Values estimated by a neural network for real and hypothetical materials (not simulated directly):

Within ML-r2SCAN+rVV10, amorphous Sn45In33Zr22 oxide (remark: a learned potential made the glass) is found to have a mass density of 6.40 g/cm^3.
Within ML-r2SCAN+rVV10, TiSi2(010) (Cmcm) on fcc Pd(111) (remark: this method failed a lab check) is found to have a work of separation W_sep of 4.63 J/m2.
Substitutional Zr on the La site in LaV2O6(IO3) (space group Pbcm, no. 57) was studied in ML-r2SCAN with HSE06 band edges (remark: further charges may be stable), where its charge-state transition level (+1/0) referenced to the VBM equals 2.90 eV.
Within ML-r2SCAN+rVV10 with HSE06 band edges, ML InSe on a W(110) electrode (remark: this method failed a lab check) is found to have a Schottky barrier to the conduction band of 1.05 eV.
Tc3Mo3AuSBr22 (space group C2/m) was studied in ML-r2SCAN+rVV10, where its electron band mass equals 8.1 m_e.
Within ML-r2SCAN+rVV10, sodium magnesium chloride (Na2Mg3Cl8) (space group C2/m, no. 12) is found to have an electron band mass of 0.41 m_e.
Within ML-DFT (r2SCAN), ScCu/Si(111), with Ga segregated at the interface is found to have an interfacial energy γ of -0.47 J/m2.
Within ML-DFT (r2SCAN), MoIr on SiGe(110) is found to have an interfacial energy γ of 0.47 J/m2.
ML WSSe (S side down) on a HfN(100) electrode was studied in ML-r2SCAN+rVV10 with HSE06 band edges (remark: this method failed a lab check), where its Schottky barrier to the conduction band equals 0.37 eV.
Y17MnZr6O36 (space group P1) was studied in ML-DFT (r2SCAN) (remark: without LO-TO splitting), where its ω_max(Γ) equals 644 cm-1.
Within ML-DFT (r2SCAN), filled skutterudite YRu4P12 is found to have a bulk modulus B_0 of 174 GPa.
amorphous S51Te28Ga14As7 was studied in ML-r2SCAN+D3 (remark: a learned potential made the glass), where its formation energy per atom (ΔE_f) equals -0.20 eV/atom.
LaRh3 on GaAs(001) was studied in ML-DFT (r2SCAN), where its interfacial energy γ equals -0.47 J/m2.
Ba2Cd(OH)6 (space group P21/c) was studied in ML-r2SCAN+U, where its electron band mass equals 0.43 m_e.
The (001) facet of silver ruthenium oxide (AgRuO4) (space group I4_1/a, no. 88) was studied in ML-DFT (r2SCAN), where its valence band maximum below the vacuum level equals 6.21 eV.
Within ML-DFT (r2SCAN), europium hafnium antimonide (Eu3Hf3Sb4) (space group P-31m, no. 162) is found to have a plasma frequency of 1.66 eV.
WB2/AlN(10-10) was studied in ML-r2SCAN with HSE06 band edges (remark: this method failed a lab check), where its Schottky barrier to the conduction band equals 2.33 eV.
amorphous BaZnO2 in contact with ML WS2 was studied in ML-r2SCAN with hybrid band edges (remark: a learned potential made the glass; this method failed a lab check), where its conduction band offset (CBO, BaZnO2 relative to WS2) equals 2.32 eV.
scandium titanium oxide (Sc2TiO5) (space group Cm, no. 8) was studied in ML-DFT (r2SCAN), where its electron band mass equals 3.8 m_e.
Cs2Ti(IO3)6 (space group R-3) was studied in ML-hybrid DFT (HSE06), where its estimated band gap equals 4.09 eV.
strontium magnesium tungstate (space group C2/m, no. 12) was studied in ML-DFT (r2SCAN), where its effective mass of holes equals 2.22 m_e.
Within ML-HSE06+SOC, the interface of Al0.25Ga0.75As0.5Sb0.5 with InP (substrate: Al0.75Ga0.25Sb(110)) (remark: this method failed a lab check) is found to have a valence band step from InP to Al0.25Ga0.75As0.5Sb0.5 of 0.58 eV.
intermetallic Mg3Ta2In3Ir (space group P4/mnc, no. 128) was studied in ML-DFT (r2SCAN), where its formation energy equals -0.15 eV/atom.
Within ML-r2SCAN+rVV10 with HSE06 band edges, orthorhombic BaSiO3(001) with a tetragonal Bi2O2Se(101) overlayer is found to have a valence band step from BaSiO3 to Bi2O2Se of 2.41 eV.
Within ML-DFT (r2SCAN), a neutral La vacancy in Ca2LaO2(AsO4) (space group Cmc21) (La-rich) is found to have a formation enthalpy of 13.60 eV.
A neutral Se monovacancy in Dy16Ni4As3Se9 (space group Ibam, no. 72) (Se-rich limit) was studied in ML-r2SCAN+rVV10, where its formation enthalpy equals 4.85 eV.
Interstitial K in potassium gold antimonide (K2AuSb) (space group Cmcm, no. 63) (growth conditions giving the lowest defect formation energy) was studied in ML-r2SCAN+rVV10 with HSE06 band edges (remark: further charges may be stable), where its formation energy (E_F = E_g/2) equals 0.89 eV.
Y2Se2S(01-11) surface (space group P-3m1, no. 164) was studied in ML-DFT (r2SCAN), where its valence band maximum below the vacuum level equals 5.67 eV.
Within ML-r2SCAN+rVV10 with HSE06 band edges, P63/mmc YCuO2(11-20) on R-3m Ba3P2O8(0001) is found to have a valence band step from Ba3P2O8 to YCuO2 of 2.38 eV.
the interface of Al0.3125Ga0.6875As0.5P0.5 with InGaP (In fraction 0.75) (substrate: GaAs(001)) was studied in ML-HSE06+SOC (remark: this method failed a lab check), where its valence band step from In0.75Ga0.25P to Al0.3125Ga0.6875As0.5P0.5 equals 0.06 eV.
Within ML-DFT (r2SCAN), B3AsO3 (space group C2/m, no. 12) is found to have an ε_inf of 4.36.
rutile IrO2(100) on cubic NaF(100) was studied in ML-r2SCAN+rVV10 (remark: this method failed a lab check), where its work of separation W_sep equals 0.72 J/m2.